Properties predicted by machine learning for known or invented materials (not simulated directly)

Q: What does ML-GGA-PBEsol give for a (201) slab of Bi4 Sc13 Se9 [P4/mmm]?
A: The work function is 3.43 eV.

Q: What does ML-r2SCAN+rVV10 give for a (130) slab of Te4 Ti4 V1 [I4/m]?
A: The work function is 3.77 eV.

Q: What does ML-r²SCAN give for a (101) slab of As8 Hf4 Th3 Zr1 [I4mm]?
A: The work function is 3.82 eV.

Task: estimate the ML-r²SCAN result for the (100) surface of Li2InAl [F-43m].
Answer: work function 3.54 eV

Q: What does ML-r²SCAN give for a (11-23) slab of Ni4 Sr3 [R-3]?
A: The work function is 2.57 eV.

Task: estimate the ML-r²SCAN result for the (301) surface of Cr5ZnAs3 [Fmmm].
Answer: work function 4.37 eV

Q: What does ML-r²SCAN give for a (2-32) slab of Au5 Ge9 Y15 Zr6 [P-1]?
A: The work function is 3.46 eV.

Task: estimate the ML-r²SCAN result for a (201) slab of Al1 Si2 W2 [P4/mbm].
Answer: work function 4.64 eV

Q: What does ML-r2SCAN+rVV10 give for a (110) slab of Ho1 Se1 [Fm-3m]?
A: The work function is 2.74 eV.

Task: estimate the ML-r²SCAN result for a (110) slab of Ga1 In2 Pt8 [Cmmm].
Answer: work function 4.84 eV

Q: What does ML-r²SCAN give for a (010) slab of Au7 Ge1 Ni3 S8 Y14 [Cmcm]?
A: The work function is 3.25 eV.

Q: What does ML-r²SCAN give for the (001) surface of MgPt2 [Immm]?
A: The work function is 4.53 eV.